Estimated by a model fitted to DFT

Calculations on P2₁/c MoO₂(101̄) on top of Fm3̄m Li₂S(110) with ML-estimated r2SCAN+rVV10 (remark: this method failed a lab check: work of separation) yield a work of separation (WoS) of 0.81 J m-2.